Machine-learning estimates for possibly hypothetical materials

At the ML-DFT-r2SCAN level, MnRuIrNa (space group P4mm) shows a cohesive energy E_c of 4.45 eV atom⁻¹.
At the ML-DFT-r2SCAN level, HfSc4Ta12Nb3Pt20 (space group I-43m) shows a cohesive energy E_c of 7.15 eV atom⁻¹.
At the ML-DFT-r2SCAN level, CeCu6Si2 (space group P4/mmm) shows a cohesive energy E_c of 4.35 eV atom⁻¹.
At the ML-DFT-r2SCAN level, Y2NbAg2O2F7 (space group P-3m1) shows a cohesive energy E_c of 5.48 eV atom⁻¹.
At the ML-DFT-r2SCAN level, AlCr4S8 (space group F-43m) shows a cohesive energy E_c of 4.18 eV atom⁻¹.
At the ML-DFT-r2SCAN level, Al6GaBi (space group Pm-3) shows a cohesive energy E_c of 3.07 eV atom⁻¹.
According to ML-DFT-r2SCAN, Ir6NiGa (space group P4/mmm) has a cohesive energy E_c of 6.28 eV atom⁻¹.
According to ML-DFT-r2SCAN, SrTeF (space group P21/c) has a cohesive energy E_c of 4.34 eV atom⁻¹.
At the ML-DFT-r2SCAN level, Hf5Ge2Te (space group I4/mcm) shows a cohesive energy E_c of 5.96 eV atom⁻¹.
According to ML-DFT-r2SCAN, Na3P3O6N3H3·H2O (space group C2) has a cohesive energy E_c of 4.38 eV atom⁻¹.
According to ML-DFT-r2SCAN, Ti2Fe4ZrSb (space group P4/mmm) has a cohesive energy E_c of 4.70 eV atom⁻¹.
At the ML-DFT-r2SCAN level, FeHf2O6 (space group P-31m) shows a cohesive energy E_c of 6.59 eV atom⁻¹.
At the ML-DFT-r2SCAN level, CaZn2Co (space group Cmcm) shows a cohesive energy E_c of 2.54 eV atom⁻¹.
According to ML-r²SCAN+rVV10, InU2Te4 (space group I-42d) has a cohesive energy E_c of 4.37 eV atom⁻¹.
According to ML-DFT-r2SCAN, RbAg2VSe3Te (space group P1) has a cohesive energy E_c of 3.27 eV atom⁻¹.
According to ML-DFT-r2SCAN, Zr2Al5P2 (space group P222) has a cohesive energy E_c of 4.66 eV atom⁻¹.